# Approximate values from a learned model

B₂₂H₁₇N in C2 was studied in ML-HSE06, where its estimated band gap equals 4.9 eV.

AgRhZnF₆ in P3̄1c was studied in ML-HSE06, where its estimated band gap equals 3.9 eV.

Within ML-DD-r²SCANH, SmCrO₄ in I4₁22 (remark: 4f levels left out) is found to have an estimated band gap of 2.3 eV.

Within ML-HSE06, Li₈Zr₇Ti₈S₄₈ in Pm is found to have an estimated band gap of 1.5 eV.

Within ML-HSE06+D3, Sr₃CdO₄ in Cmmm is found to have an estimated band gap of 3.7 eV.

Within ML-HSEsol, Na₂DyLuTi₄O₁₂ in P4̄2m (remark: 4f levels left out) is found to have an estimated band gap of 3.8 eV.

Within ML-HSE06, ZnSiAs₂ in P4̄2c is found to have an estimated band gap of 1.1 eV.

RuF₃S₆ in Imma was studied in ML-HSE06, where its estimated band gap equals 1.8 eV.

Within ML-DD-r²SCANH with spin-orbit coupling, C₃H₇N₃O₅ in C2/c is found to have an estimated band gap of 8.1 eV.

PdGe₃O₈ in Cmmm was studied in ML-HSE06, where its estimated band gap equals 2.7 eV.

Within ML-DD-r²SCANH with spin-orbit coupling, Ba₄Li₄Ga₄Te₉S₃ in P1̄ is found to have an estimated band gap of 2.5 eV.

Within ML-HSE06, La(OH)3 in P63/m is found to have an estimated band gap of 5.4 eV.

Ag3TaS4 in P-43m was studied in ML-HSE06 with spin-orbit coupling, where its estimated band gap equals 2.8 eV.

CdGa₂SeS₃ in P1 was studied in ML-HSE06, where its estimated band gap equals 3.0 eV.

Fr₄Ra₂Na₃F₁₈ in Fm3̄m was studied in ML-HSE06, where its estimated band gap equals 0.0 eV.

Within ML-G0W0 with spin-orbit coupling, FeSi2HgGe3As10 in I-4 is found to have an estimated band gap of 0.6 eV.

AlGdS₄ in P4/nbm was studied in ML-HSE06, where its estimated band gap equals 2.3 eV.

Within ML-HSE06+D3, Ac2GeSe4 in R-3m is found to have an estimated band gap of 2.0 eV.

CuFe₄AlS₈ in P4̄ was studied in ML-HSE06, where its estimated band gap equals 1.7 eV.

Within ML-HSE06, GeTiSe4 in C2/m is found to have an estimated band gap of 0.0 eV.

ZnHgSi₂Sb₄ in I4̄ was studied in ML-HSE06, where its estimated band gap equals 0.7 eV.

Within ML-HSE06, AsPt₇Ge₂Sn₂ in I4/mmm is found to have an estimated band gap of 0.0 eV.

Rb₂UI₂Cl₄ in C2/m was studied in ML-HSE06, where its estimated band gap equals 3.1 eV.

Within ML-HSE06, In2Bi12RuO21(TeO3) in R3 is found to have an estimated band gap of 1.8 eV.